## SrSiS3 (P-1), S self-interstitial
ML-DD-RSH-CAM results
remark: further charges may be stable
(0/-) charge transition level above the VBM: 2.92 eV